Estimates, from a fitted model

Columns: ML-estimated band gap [eV]; ML-estimated enthalpy of formation [eV atom⁻¹]; ML-estimated Debye θ [K]
Na<sub>0.15</sub>Cs<sub>0.85</sub>HoSiS<sub>4</sub> = 3.57 -1.66 215
ScCo2.8Cr0.2Se3 = 0.20 -0.75 283
Sr2NaRe0.95Ru0.05O6 = 2.01 -2.48 364
LiLa<sub>0.08</sub>Nd<sub>0.92</sub>SiS<sub>4</sub> = 3.43 -1.63 307
CuIn<sub>0.75</sub>Al<sub>0.25</sub>S<sub>2</sub> = 1.76 -0.71 289
LiEu2Si0.02C0.98N2I3 = 2.10 -1.27 169
KZrSe3I = 1.60 -1.23 160
TlHg3Sb2Br2.88Cl0.12 = 1.65 -0.44 116
BaMgC<sub>2</sub>O<sub>3.6</sub>S<sub>2.4</sub> = 4.49 -1.79 280
BaLaAgTe3 = 1.66 -1.48 169
AgBi2Se3Br = 0.72 -0.39 156
H<sub>9</sub>I<sub>3</sub>N<sub>3</sub>Tl = 2.50 -0.35 152
Ca(BrO3)2 = 5.44 -0.78 280
Ir<sub>2</sub>Na<sub>2</sub>O<sub>6</sub>Zn = 0.32 -1.33 352
Mn16H8I2Cl2O2 = 1.57 -0.47 323
Ba<sub>2</sub>ScSb<sub>0.21</sub>Nb<sub>0.79</sub>O<sub>6</sub> = 3.75 -3.39 503
AlLi<sub>12</sub>O<sub>20</sub>PTe<sub>4</sub> = 4.73 -2.14 516
Be<sub>0.3</sub>Zn<sub>0.7</sub>O = 4.17 -2.18 531
Nd<sub>2</sub>NiO<sub>6</sub> = 1.16 -2.43 401
BaGa<sub>2</sub>O<sub>6</sub>Sn = 3.92 -2.39 396
Tb0.92Co0.08CrO3 = 2.90 -3.14 533
BePRb = 2.03 -0.55 351
NiTa0.2F1.8 = 3.17 -2.18 367
RbLa(TeO3)2 = 3.70 -2.04 240
O<sub>3</sub>Sr<sub>2</sub>Zn = 4.15 -2.65 405
In<sub>0.04</sub>Al<sub>0.96</sub>N = 5.54 -1.57 891
Sc<sub>0.97</sub>Al<sub>0.03</sub>CuCa<sub>0.03</sub>O<sub>2</sub> (R-3m) = 3.98 -2.66 455
Sb<sub>2</sub>Se<sub>2.69</sub>S<sub>0.31</sub> = 1.17 -0.26 178
Ag0.52Na0.13Bi0.45I2 = 1.74 -0.45 111
Ba<sub>2</sub>I<sub>4</sub>O<sub>18</sub>Te<sub>3</sub> (C2/c) = 3.39 -1.32 243
Rb2OsI2.52Cl3.48 = 1.47 -1.16 116
BrGdO<sub>4</sub>Tm<sub>2</sub> (P4/mmm) = 5.07 -3.65 307